# Properties predicted by machine learning

We ran ML-r2SCAN on intermetallic Zn₅Sn₆Nb (C2/m) and found that its density is 7.1 g/cm³.